{"formula": "glassy Ge16Si11Sb18Te47Se8", "xc": "an ML model of a learned potential", "volumetric mass density [g/cc]": 5.11}
{"formula": "glassy Mg0.5Si0.34Sr0.16O0.909N0.287", "xc": "an ML model of a learned potential", "volumetric mass density [g/cc]": 3.20}
{"formula": "glassy (Al2O3)0.385(SiO2)0.462(Y2O3)0.154", "xc": "an ML model of a learned potential", "volumetric mass density [g/cc]": 3.20}
{"formula": "amorphous Sc50Sb50 oxynitride with 40% N", "xc": "an ML model of a learned potential", "volumetric mass density [g/cc]": 4.73}
{"formula": "glassy Ge21As32Te28Se19", "xc": "an ML model of a learned potential", "volumetric mass density [g/cc]": 4.80}
{"formula": "amorphous La63Si29Ti8 oxide", "xc": "an ML model of a learned potential", "volumetric mass density [g/cc]": 5.17}
{"formula": "glassy (SiO2)0.733(Ta2O5)0.163(MgO)0.105", "xc": "an ML model of a learned potential", "volumetric mass density [g/cc]": 3.70}
{"formula": "glassy As13Sb13Te26S48", "xc": "an ML model of a learned potential", "volumetric mass density [g/cc]": 4.17}